formula & functional & remark & static dielectric constant \\
\hline
amorphous Ge29In5Sb35Te31 & ML-r²SCAN & a learned potential made the glass & 36.8 \\
a-Si0.22As0.38Se0.4 & ML-r²SCAN & a learned potential made the glass & 8.5 \\